Estimates, from a fitted model

ML-estimated elastic constant C12 [gigapascals]
CrCuPt (Fm3̄m): 130
CsKCl₂: 7.9
MgAs₂: 33
Pt₀.₇₅Rh₀.₂₅: 230
Ge₀.₉₉Si₀.₀₁: 46
BaCl₃F₇: 11
Re3Sb7: 76
Sm₂Re₂O₇: 130
Zn₀.₇₄Cu₀.₀₇₂Fe₀.₁₀₈Mg₀.₀₈Al₂O₄: 170
ZrSi₄Ni₉: 150
NTaV: 170
Y₀.₄₇Hf₀.₅₃O₁.₉₀₉: 100
Ca₀.₀₈₁Mg₀.₀₆₉Al₁.₉Fe₂.₉₂₅Si₃Se₀.₆O₁₁.₄: 110
ZrMn₂I₂O₉: 50
Ta₅SnTe₂ (I4/mcm): 90
P₀.₉₅Fe₀.₀₅: 31
phosphorus trifluoride: 3.3
Al0.3Ga0.7P: 60
Pb₀.₉₈Au₀.₀₂ (Fm3̄m): 40
Zr₀.₈Ca₀.₂N: 100
F: 3.6
Fe₀.₀₉Ni₀.₉₁: 140
RbB₅.₆₁Si₀.₀₆: 38
LiGa0.44Zn0.56: 32
rubidium hydrosulfide: 12
Al₀.₈Co₆.₂₇Ni₀.₀₅W₀.₈₈: 170
CuAs₂O₆ (Pa3̄): 80
Ru0.8Pb0.2: 180
ZrCu₀.₉₅Rh₀.₀₅: 90
TiB₁.₉₅Al₀.₀₂: 59
ScVNb: 79
ZrTe₂Ru₂Se₂S: 43